A fitted model's guesses for materials that may not exist (not calculations)

[ML-r²SCAN+rVV10] Sm-type Dy, dilute-limit As incorporation: solution enthalpy referenced to the pure solute element = -2.23 eV